Estimated by a model fitted to DFT

| Crystal | Symmetry | Case | Method | Migration barrier [eV] |
|---|---|---|---|---|
| SiC | P63mc | N migration by the vacancy mechanism, 4H, on C's site, paired with a vacancy of C, charge +3 | estimated r2SCAN | 4.49 |
| BeO | P63mc | Zr migration by the interstitial mechanism, wurtzite, charge +4 | ML-r2SCAN | 2.58 |
| silicon (Si) | - | Hf diffusing interstitially, charge state +4 | ML-estimated r2SCAN | 1.66 |
| zinc telluride (ZnTe) | - | W diffusing interstitially, charge state 0 | surrogate r2SCAN | 1.03 |
| rhombohedral lithium tantalate | - | Co diffusing interstitially, charge state +3 | ML-predicted r2SCAN | 2.25 |
| corundum aluminum oxide | - | Sn diffusing interstitially, charge state +2 | surrogate r2SCAN | 2.51 |
| gallium arsenide (GaAs) | - | Re diffusing interstitially, charge state +3 | estimated r2SCAN | 1.48 |
| magnesium oxide (MgO) | - | I diffusing interstitially, charge state +1 | ML-predicted HSE06 | 1.84 |
| C | Fd-3m | Ca migration by the vacancy mechanism, diamond-cubic, on C's site, paired with a vacancy of C, charge -4 | surrogate HSE06 | 7.83 |
| fluorite-type nickel disilicide | - | Te–vacancy pair moving on the Ni sublattice | ML-r2SCAN | 3.35 |
| β-gallium(III) oxide | - | Te diffusing interstitially, charge state +2 | estimated r2SCAN | 0.68 |
| molybdenum (Mo) | - | Cl–vacancy pair moving on the Mo sublattice | ML-predicted r2SCAN | 1.43 |
| zinc blende boron arsenide | - | Na–vacancy pair moving on the B sublattice, charge state +1 | surrogate r2SCAN | 3.35 |
| CaF2 | Fm-3m | S migration by the interstitial mechanism, fluorite-type, charge +2 | ML-estimated HSE06 | 1.27 |
| aluminum arsenide (AlAs) | - | Si diffusing interstitially, charge state +4 | estimated HSE06 | 2.09 |
| gallium phosphide (GaP) | - | Re–vacancy pair moving on the Ga sublattice, charge state +1 | estimated r2SCAN | 2.53 |
| gallium nitride (GaN) | - | Ag diffusing interstitially, charge state +1 | estimated r2SCAN | 0.76 |
| rhombohedral yttrium oxyfluoride | - | Cd diffusing interstitially, charge state +2 | estimated r2SCAN | 1.67 |
| monoclinic hafnia | - | Mn–vacancy pair moving on the Hf sublattice, charge state -3 | surrogate r2SCAN | 2.89 |
| tetragonal tin monoxide | - | Br diffusing interstitially, charge state +3 | ML-estimated r2SCAN | 1.08 |
| Ta | Im-3m | Be migration by the vacancy mechanism, bcc, on Ta's site, paired with a vacancy of Ta | ML-predicted r2SCAN | 0.92 |
| Ir | Fm-3m | P migration by the vacancy mechanism, fcc, on Ir's site, paired with a vacancy of Ir | ML-estimated r2SCAN | 1.65 |
| cuprite copper(I) oxide | - | Ag diffusing interstitially, charge state +1 | ML-estimated HSE06 | 0.17 |
| bulk 2H-tungsten disulfide | - | As diffusing interstitially, charge state -1 | surrogate r2SCAN | 0.99 |